formula; theory; remark; formation energy per atom [eV/atom]
amorphous In₀.₅₅Zn₀.₂₂Hf₀.₁₉Sn₀.₀₄O₁.₅₀₅; ML-r2SCAN+rVV10; a learned potential made the glass; -2.16
amorphous Sn74Ga13Si7Hf6 oxide; ML-r2SCAN+rVV10; a learned potential made the glass; -1.96
amorphous As₃₁Se₆₃Te₆; ML-r2SCAN+rVV10; a learned potential made the glass; 0.00
amorphous Sn₀.₅₆Ga₀.₂₈Si₀.₁₆O₁.₈₆; ML-r2SCAN+rVV10; a learned potential made the glass; -1.98
amorphous Ge61Zn22Sc17 oxide; ML-r2SCAN+rVV10; a learned potential made the glass; -2.03
amorphous Hf₀.₆₁La₀.₃₉OxNy (N/(N+O) = 0.13); ML-r2SCAN+rVV10; a learned potential made the glass; -3.48
amorphous Ge₆₁In₇Se₁₃Te₁₉; ML-r2SCAN+rVV10; a learned potential made the glass; 0.02
amorphous Se₈₆Si₆Te₈; ML-r2SCAN+rVV10; a learned potential made the glass; 0.02
amorphous Bi48Al47Zn5 oxide; ML-r2SCAN+rVV10; a learned potential made the glass; -2.22
amorphous Ta55In33Bi12 oxide; ML-r2SCAN+rVV10; a learned potential made the glass; -2.58
amorphous Ge45Se42S13; ML-r2SCAN+rVV10; a learned potential made the glass; -0.16
amorphous K₀.₇₂Nb₀.₁₇Bi₀.₁₁O₀.₉₅; ML-r2SCAN+rVV10; a learned potential made the glass; -2.10